Estimated by a model fitted to DFT

P-3m1 SnSe2(0001) on I-42d CuInS2(101)
functional: ML-predicted r²SCAN+rVV10
work of separation: 0.27 J/m²

rhombohedral NiCl$_{2}$(0001)/hexagonal Ba$_{4}$Ta$_{2}$O$_{9}$(10$\bar{1}$0) interface
functional: ML-predicted r²SCAN+rVV10
work of separation: 0.25 J/m²

Ag(111)/Ga-terminated Ti$_{2}$GaC(0001)
functional: ML-predicted r²SCAN+rVV10
remark: this method has passed no lab check, and failed one on pairs that react
work of separation: 2.14 J/m²

tetragonal Ir$_{3}$Si(001)/tetragonal Zr$_{3}$Te(110) interface
functional: ML-predicted r²SCAN+rVV10
work of separation: 5.64 J/m²

Pm-3m ScPt(110) on R-3c GaBO3(10-11)
functional: ML-predicted r²SCAN+rVV10
remark: this method failed a lab check: work of separation
work of separation: 1.85 J/m²

cubic Mg$_{2}$Si(110)/orthorhombic Y$_{3}$GaO$_{6}$(110) interface
functional: ML-predicted r²SCAN+rVV10
work of separation: 0.93 J/m²

Fe(110)/CaCO$_{3}$(10$\bar{1}$4)
functional: ML-predicted r²SCAN+rVV10
remark: this method failed a lab check: a work of adhesion's change between two substrates
work of separation: 0.94 J/m²

hexagonal MoP(0001)/orthorhombic BaCO$_{3}$(001) interface
functional: ML-predicted r²SCAN+rVV10
remark: this method failed a lab check: work of separation
work of separation: 0.39 J/m²

tetragonal W$_{5}$Si$_{3}$(110)/hexagonal MgB$_{2}$(10$\bar{1}$0) interface
functional: ML-predicted r²SCAN+rVV10
work of separation: 5.2 J/m²

orthorhombic Zr$_{3}$AlN(021)/tetragonal CaWO$_{4}$(001) interface
functional: ML-predicted r²SCAN+rVV10
remark: this method failed a lab check: work of separation
work of separation: 1.69 J/m²

cubic PrCd(100)/cubic PdAs$_{2}$(100) interface
functional: ML-predicted r²SCAN+rVV10
work of separation: 2.83 J/m²

Pm-3m YAg(111) on Pm-3m TmTl(111)
functional: ML-predicted r²SCAN+rVV10
work of separation: 2.65 J/m²

cubic ZrW$_{2}$(111)/cubic LaMg(111) interface
functional: ML-predicted r²SCAN+rVV10
work of separation: 3.74 J/m²

orthorhombic V$_{3}$B$_{4}$(001)/hexagonal Mo$_{2}$GaC(10$\bar{1}$2) interface
functional: ML-predicted r²SCAN+rVV10
work of separation: 5.07 J/m²

hexagonal Zr$_{2}$InN(10$\bar{1}$0)/hexagonal Os(10$\bar{1}$1) interface
functional: ML-predicted r²SCAN+rVV10
work of separation: 2.93 J/m²

cubic TmMg(110)/monoclinic LiTa$_{3}$O$_{8}$(110) interface
functional: ML-predicted r²SCAN+rVV10
remark: this method failed a lab check: work of separation
work of separation: 2.63 J/m²

cubic CsH(110)/tetragonal ZnGeAs$_{2}$(110) interface
functional: ML-predicted r²SCAN+rVV10
work of separation: 0.64 J/m²

Ca(001)/SrO-terminated SrTiO$_{3}$(001)
functional: ML-predicted r²SCAN+rVV10
remark: this method failed a lab check: a work of adhesion's change between two substrates
work of separation: 0.64 J/m²

cubic CoS$_{2}$(100)/cubic HoTl(100) interface
functional: ML-predicted r²SCAN+rVV10
work of separation: 4.04 J/m²

Ir(111) on TiC(001) (rock salt structure)
functional: ML-predicted r²SCAN+rVV10
remark: this method has passed no lab check, and failed one on pairs that react
work of separation: 3.47 J/m²

orthorhombic BaI$_{2}$(100)/cubic KBr(100) interface
functional: ML-predicted r²SCAN+rVV10
work of separation: 0.18 J/m²

cubic Pt(100)/tetragonal SrGa$_{4}$(112) interface
functional: ML-predicted r²SCAN+rVV10
work of separation: 3.9 J/m²

cubic Cr(111)/cubic ZnTe(110) interface
functional: ML-predicted r²SCAN+rVV10
remark: this method failed a lab check: work of separation
work of separation: 1.63 J/m²

cubic Ag(110)/cubic Mo$_{3}$Ga(100) interface
functional: ML-predicted r²SCAN+rVV10
work of separation: 2.87 J/m²

cubic ZnAl2O4(100)/rhombohedral LiCoO2(10-14)
functional: ML-predicted r²SCAN+rVV10
work of separation: 2.13 J/m²

P-3m1 SiTe2(01-11) on I4/mmm K2UO4(001)
functional: ML-predicted r²SCAN+rVV10
remark: this method failed a lab check: work of separation
work of separation: 0.19 J/m²

Li(110)/YB$_{6}$(111)
functional: ML-predicted r²SCAN+rVV10
remark: this method has passed no lab check, and failed one on pairs that react
work of separation: 1.45 J/m²

hexagonal Ti$_{2}$AlC(0001)/hexagonal NdGa$_{2}$(10$\bar{1}$1) interface
functional: ML-predicted r²SCAN+rVV10
work of separation: 3.25 J/m²

Nb(110)/ZnAl$_{2}$O$_{4}$(001)
functional: ML-predicted r²SCAN+rVV10
remark: this method failed a lab check: a work of adhesion's change between two substrates
work of separation: 1.61 J/m²

tetragonal Ti$_{5}$Te$_{4}$(100)/monoclinic AlGa$_{3}$N$_{4}$(010) [wurtzite (11-20)] interface
functional: ML-predicted r²SCAN+rVV10
remark: this method failed a lab check: work of separation
work of separation: 0.47 J/m²

orthorhombic AlInN$_{2}$(010) [wurtzite (10-10)]/cubic Li$_{2}$O(111) interface
functional: ML-predicted r²SCAN+rVV10
work of separation: 1.42 J/m²

SnSe(100) [Pnma]/orthorhombic SrIn$_{2}$O$_{4}$(100) interface
functional: ML-predicted r²SCAN+rVV10
work of separation: 1.16 J/m²